Rb₂TlMn₂Br₇ (I4/mmm) by ML-r²SCAN+U+rVV10 -> hole mass 4.0 m_e
Ni4TiHf3O12 (R-3) by ML-r2SCAN -> shear modulus 82 GPa
Ga₀.₅₆₂₅Al₀.₄₃₇₅Sb/AlSb₀.₆₂₅As₀.₃₇₅, pseudomorphic on GaSb(001) by ML-HSE06 with spin–orbit coupling (remark: this method failed a lab check) -> hole barrier from the first layer into the second 0.37 eV
Ba₄Sr₄CaPoO₁₁ (P2₁) by ML-r2SCAN -> bulk modulus 82 GPa
(011)-oriented SO₂Cl₂ surface (Fdd2) by ML-r²SCAN+rVV10 -> ionization potential 8.29 eV
Te₁₉H₁₅NO₄ (P1̄) by ML-r²SCAN+rVV10 -> energy of formation -0.32 eV per atom
CoTi₂NbS₆ (R3̄) by ML-r2SCAN -> energy of formation -1.28 eV per atom
Li₂HfSe₂S (Immm) by ML-r2SCAN -> bulk modulus 49.2 GPa